| compound | functional | remark | static dielectric constant |
|---|---|---|---|
| amorphous Si₀.₅₄Na₀.₃₉Li₀.₀₇O₁.₃₁ | ML-DFT (r2SCAN) | a learned potential made the glass | 5.84 |